Neural-network predictions for possibly hypothetical materials.

Calculations on BiScO(PO₄) (space group No. 14) with ML-DFT (r2SCAN) (remark: without LO-TO splitting) yield a highest optical phonon frequency at Γ of 1075 1/cm.

Calculations on C₈H₈O₄W (space group No. 41) with ML-DFT (r2SCAN) (remark: without LO-TO splitting) yield a highest optical phonon frequency at Γ of 3145 1/cm.

Calculations on SrLaSe2 (space group R-3m) with ML-r2SCAN+rVV10 (remark: without LO-TO splitting) yield a highest optical phonon frequency at Γ of 177 1/cm.

With ML-hybrid DFT (HSE06), we obtain for NbZnNiN₃ (niobium zinc nickel nitride) (space group No. 122) (remark: without LO-TO splitting) a highest optical phonon frequency at Γ of 849 1/cm.

Calculations on ZnGeSn2O6 (space group R3) with ML-r2SCAN+U (remark: without LO-TO splitting) yield a highest optical phonon frequency at Γ of 674 1/cm.

Calculations on K₇Ta(SO₄)₆ (space group No. 216) with ML-DFT (r2SCAN) (remark: without LO-TO splitting) yield a highest optical phonon frequency at Γ of 1259 1/cm.

With ML-r2SCAN+rVV10, we obtain for CrCuCoInSe₄ (space group No. 82) (remark: without LO-TO splitting) a highest optical phonon frequency at Γ of 267 1/cm.

With ML-DFT (r2SCAN), we obtain for Nd₂BeRuO₆ (neodymium beryllium ruthenium oxide) (space group No. 14) (remark: without LO-TO splitting) a highest optical phonon frequency at Γ of 759 1/cm.

With ML-r2SCAN+rVV10, we obtain for Mg₂Ge₃Te₂Se₅ (space group No. 4) (remark: without LO-TO splitting) a highest optical phonon frequency at Γ of 315 1/cm.

With ML-DFT (r2SCAN), we obtain for rubidium magnesium hydride (space group No. 221) (remark: without LO-TO splitting) a highest optical phonon frequency at Γ of 1093 1/cm.

With ML-DFT (r2SCAN), we obtain for SrAlNbO₅ (strontium aluminum niobium oxide) (space group No. 15) (remark: without LO-TO splitting) a highest optical phonon frequency at Γ of 911 1/cm.

Calculations on GaGeO₃ (space group No. 162) with ML-DFT (r2SCAN) (remark: without LO-TO splitting) yield a highest optical phonon frequency at Γ of 786 1/cm.